an ML model of a dielectric-dependent hybrid + spin-orbit coupling predicts that a Pb0.5Ba0.5HfO3/PbSnO3 heterostructure on a (001) AgTaO3 substrate (remark: this method failed a lab check) has a valence band offset of Ba0.5Pb0.5HfO3 with respect to PbSnO3 of 0.12 eV.

ML-r2SCAN+U predicts that LiBaFeF6 (space group No. 14) has a formation energy of -3.35 eV atom⁻¹.

ML-r2SCAN+rVV10 predicts that N (elemental nitrogen) (space group No. 71) has an average LTC at 300 K excluding isotope scattering, from r2SCAN Boltzmann transport calculations of 6.0 W m-1 K-1.

ML-r2SCAN with HSE06 band edges gives interstitial O in Y2MoO6 (space group I41/acd) (in the growth that favours it most) (remark: further charges may be stable) a defect formation energy E^f for a mid-gap Fermi level of 2.45 eV.

ML-r2SCAN+rVV10 with HSE06 band edges gives β-Mo2N(101)/α-SrTa2O6(101) (remark: this method failed a lab check) a φ_Bn of 0.55 eV.

ML-DD-RSH-CAM predicts that a silicon-for-nitrogen substitution in BN (boron nitride) (space group No. 186) (remark: further charges may be stable) has a transition level ε(0/−) measured from the VBM of 3.28 eV.

ML-r2SCAN+rVV10 gives Al8As2S9 (space group P3) (remark: without LO-TO splitting) a highest optical phonon frequency at Γ of 522 cm-1.

ML-DFT (r2SCAN) gives Ca2Au2Ga3 (space group C2/m) a formation energy of -0.60 eV atom⁻¹.

ML-r2SCAN+rVV10 gives the (100) surface of BaAgZnGaTe4 (space group I-4) an ionisation energy of 5.23 eV.

ML-r2SCAN+rVV10 predicts that the (0 2 1) Ti2TaP surface (space group No. 63) has a surface energy σ of 2.73 J m-2.

ML-DFT (r2SCAN) gives AlCrFeI (space group P-3) a predicted bandgap of 0.00 eV.

ML-r2SCAN+rVV10 predicts that BL PbAs2Se4 (remark: this method failed a lab check) has an ideal work of separation of 0.323 J m-2.

ML-DFT-PBEsol gives the (3 1 1) In8C2N3 surface (space group No. 12) an E_vac − E_F of 4.02 eV.

ML-r2SCAN+rVV10 gives Ru(0001) on Ti-ended Ti5Si3(0001) (Mn5Si3 structure) (remark: this method failed a lab check) a work of separation W_sep of 4.52 J m-2.

ML-r2SCAN+rVV10 gives amorphous Pt67Zr17Ba16 oxynitride with 50% N (remark: a learned potential made the glass) a material density of 8.14 g/cm^3.

ML-r2SCAN+rVV10 with HSE06 band edges predicts that the oxygen self-interstitial in Bi2O2(SeO3) (space group No. 39) (in the growth that favours it most) (remark: further charges may be stable) has a defect formation energy E^f for a mid-gap Fermi level of 0.99 eV.

ML-r2SCAN with HSE06's shift gives amorphous 83CaO-17TeO2 (mol%) (remark: a learned potential made the glass; this method failed a lab check) a predicted band gap energy by the Tauc method of 3.89 eV.

ML-DFT (r2SCAN) gives amorphous Si77Al16Cu7 oxynitride with 25% N (remark: a learned potential made the glass) a static dielectric constant of 5.85.

ML-DFT (r2SCAN) predicts that a LaRu2/ZnO(0001) stack has a specific interfacial energy of -4.53 J m-2.

ML-r2SCAN+rVV10 predicts that a tetragonal NbP(001)/tetragonal Ba2Nb5O9(001) junction (remark: this method failed a lab check) has a work of separation W_sep of 2.35 J m-2.

ML-DFT (r2SCAN) predicts that Li3Al2IrO6 (space group No. 164) has a formation energy of -2.40 eV atom⁻¹.

ML-r2SCAN with HSE06 band edges predicts that a Ta2Co/diamond(110) stack (remark: this method failed a lab check) has a φ_Bn of 4.34 eV.

ML-DFT (r2SCAN) predicts that Sc6GaAl3 (space group I4/mmm) has a formation energy of -0.41 eV atom⁻¹.

ML-r2SCAN+rVV10 with HSE06 band edges gives P4/nmm PrOI(001) on Fm-3m Mg2Sn(111) (remark: 4f levels left out) a valence band offset of PrOI with respect to Mg2Sn of -3.87 eV.

ML-DFT-PBEsol gives the (2 1 0) Y2ZrNb4In5N3 surface (space group No. 6) a surface energy σ of 1.45 J m-2.

ML-r2SCAN+rVV10 gives the (1 1 0) Mg2ZnTeSe2 surface (space group No. 36) (from the bulk band edges) an ionisation energy of 6.22 eV.

ML-r2SCAN+rVV10 predicts that Rb2MgCdBi2 (space group P-4m2) has a hole eff. mass of 0.46 m₀.

ML-r2SCAN with HSE06 band edges gives a niobium-for-hafnium substitution in Hf7ZrO16 (space group No. 2) (remark: further charges may be stable) a transition level ε(0/−) measured from the VBM of 4.24 eV.

ML-DFT (r2SCAN) predicts that the (2 1 1) Zn2CuUO6 surface (space group No. 87) has an ionisation energy of 6.21 eV.

ML-hybrid DFT (HSE06) gives a chlorine-for-oxygen substitution in BaMgTe2O7 (space group No. 40) (remark: further charges may be stable) a transition level ε(+/0) measured from the VBM of 2.77 eV.

ML-r2SCAN+rVV10 gives Pb(001) on PtSi(111) (MnP structure) (remark: this method failed a lab check) a work of separation W_sep of 1.40 J m-2.

ML-r2SCAN+U gives NaGdCoMoO6 (space group No. 2) a shear modulus of 62 GPa.